Surrogate-model predictions for materials that may not exist (not first-principles results):

With ML-r2SCAN+rVV10 with HSE06 band edges, we obtain for the Pb(111)–1L antimonene interface (remark: this method failed a lab check) an electron barrier of 0.6 eV.
Calculations on amorphous Si69Zr27Ta4 oxide with ML-r2SCAN+rVV10 (remark: a learned potential made the glass) yield a density of 3.2 g/cm³.
Calculations on the (I_F + F_I) defect complex in FI3Ir2 (space group No. 194) (charge: 0) with ML-r2SCAN meta-GGA yield an energy to exchange two nearby atoms of 2.5 eV.
Calculations on KNa2BN2 (space group No. 139) with ML-r2SCAN+rVV10 yield a shear modulus of 19 GPa.
Calculations on C12H12Br2N2Zn (space group No. 15) with ML-r2SCAN+rVV10 yield an estimated band gap of 3.0 eV.
Calculations on non-crystalline Ge0.27Sb0.19Te0.24Se0.3 with ML-r2SCAN+rVV10 (remark: a learned potential made the glass) yield a density of 5.3 g/cm³.
With ML-r2SCAN+rVV10, we obtain for a (105) slab of Nd2AsO2 (space group No. 139) a work function of 3.4 eV.
Calculations on O-site F in Au2O3 (space group No. 43) with ML-DD-RSH-CAM (remark: further charges may be stable) yield a transition level above valence band (+1/0) of 1.7 eV.
Calculations on the Hf(0001)–1L arsenene interface with ML-r2SCAN+rVV10 with HSE06 band edges (remark: this method failed a lab check) yield an electron barrier of 1.1 eV.
Calculations on amorphous Zr79Zn21 oxide with ML-r2SCAN with HSE06's shift (remark: a learned potential made the glass; this method failed a lab check) yield an estimated Tauc gap of 5.0 eV.
With ML-r2SCAN meta-GGA, we obtain for a (111) slab of FeZnB5O10 (space group No. 14) an ionization potential of 7.0 eV.
Calculations on a-SiO2/(Be,La)Ox/a-HfO2 (interlayer with Be:La = 50:50 and 3.6×10¹⁴ cations cm⁻²) with ML-r2SCAN meta-GGA (remark: a learned potential made the glass; this method failed a lab check; the HfO2 is largely crystalline) yield a threshold shift of -0.35 V.
Calculations on K3Li4Ba4Zn4GaF24 (space group No. 160) with ML-r2SCAN meta-GGA yield a bulk modulus of 68 GPa.
With ML-r2SCAN meta-GGA, we obtain for a dilute solid solution of gold in face-centered tetragonal In a heat of solution from its element of 0.0 eV.
With ML-r2SCAN+U, we obtain for K4BaZnSi2O8 (space group No. 2) (300 K) an isotopically pure lattice thermal conductivity of 0.9 W/(m K).
Calculations on AgCdNS3 (space group No. 9) with ML-r2SCAN+rVV10 yield an energy of formation of -0.2 eV per atom.
With ML-r2SCAN meta-GGA, we obtain for a (102) slab of HfSnO4 (space group No. 4) a surface energy of 1.6 J/m².
With ML-r2SCAN+rVV10, we obtain for KRb3TlIn2I7 (space group No. 12) an energy of formation of -1.2 eV per atom.
Calculations on the (10-12) surface of NB2 (space group P63/mmc) with an ML model of the study of adsorption in HSE06+D4 (starting from r2SCAN's structures) yield an adsorption energy of O by HSE06+D4 of -1.3 eV.
With ML-HSE06 hybrid DFT, we obtain for Ba2Pd(AsO4)2 (space group No. 12) an estimated band gap of 3.7 eV.
With ML-HSE06 with spin–orbit coupling, we obtain for the interface of Si with Si0.59375Ge0.40625, (001) orientation, at the in-plane lattice constant of Si0.25Ge0.75 (remark: this method failed a lab check) a hole barrier from the first layer into the second of -0.2 eV.
With ML-r2SCAN meta-GGA, we obtain for GaN(000-1) covered by Zr2Ga an interface energy of -1.5 J/m².
With ML-r2SCAN meta-GGA, we obtain for a (10-11) slab of NaC3O3N3H3Cl (space group No. 194) a surface energy of 0.2 J/m².
Calculations on BaSr4Te5 (space group Immm) (at 300 K) with ML-r2SCAN+rVV10 yield an isotopically pure lattice thermal conductivity of 6 W/(m K).